Surrogate-model predictions

Q: What does ML-estimated HSE06 give for the Zr-on-Si substitution directly beside interstitial N in alpha-quartz SiO2 (P3221)?
A: The binding energy in the neutral charge state is 0.42 eV.

Q: What does ML-estimated HSE06 give for one Ga atom in place of a host Al atom paired with a single Fe atom replacing Al at nearest-neighbour distance in θ-Al2O3 (C2/m)?
A: The fixed-charge binding energy (q = 0) is -0.04 eV.